Surrogate-model predictions

{"formula": "cubic ScPt3(100) on cubic AlAs(100)", "xc": "ML-predicted r²SCAN+rVV10", "remark": "this method failed a lab check: work of separation", "work of separation [J/m2]": 3.45}
{"formula": "La(111)/rock salt-structured NbN(001)", "xc": "ML-predicted r²SCAN+rVV10", "remark": "this method has passed no lab check, and failed one on pairs that react", "work of separation [J/m2]": 2.32}
{"formula": "tetragonal Ta2B(001) on cubic HfN(100)", "xc": "ML-predicted r²SCAN+rVV10", "work of separation [J/m2]": 2.94}
{"formula": "I4/mmm TiH2(101) on P-3m1 Mg3Sb2(10-11)", "xc": "ML-predicted r²SCAN+rVV10", "remark": "this method failed a lab check: work of separation", "work of separation [J/m2]": 0.83}
{"formula": "Fm-3m HoAs(100) on F-43m GaAs(100)", "xc": "ML-predicted r²SCAN+rVV10", "remark": "this method failed a lab check: work of separation", "work of separation [J/m2]": 1.23}
{"formula": "orthorhombic IrSi(010) on hexagonal Sr(10-11)", "xc": "ML-predicted r²SCAN+rVV10", "work of separation [J/m2]": 2.8}
{"formula": "rhombohedral UO2F2(0001) on rhombohedral Cs2O(0001)", "xc": "ML-predicted r²SCAN+rVV10", "work of separation [J/m2]": 0.77}
{"formula": "La(001)/TiAl-terminated antiperovskite-structured Ti3AlC(001)", "xc": "ML-predicted r²SCAN+rVV10", "remark": "this method has passed no lab check, and failed one on pairs that react", "work of separation [J/m2]": 1.99}
{"formula": "zinc-blende BN(110) on M-GdNbO4(010)", "xc": "ML-predicted r²SCAN+rVV10", "work of separation [J/m2]": 1.67}
{"formula": "fcc Cu(110) on tetragonal ZnSnP2(110)", "xc": "ML-predicted r²SCAN+rVV10", "remark": "this method failed a lab check: work of separation", "work of separation [J/m2]": 1.97}
{"formula": "cubic ScPt(110) on trigonal Si3N4(10-10)", "xc": "ML-predicted r²SCAN+rVV10", "remark": "this method failed a lab check: work of separation", "work of separation [J/m2]": 3.14}
{"formula": "Im-3m Ta(110) on Pm-3m BaMoO3(100)", "xc": "ML-predicted r²SCAN+rVV10", "work of separation [J/m2]": 3.77}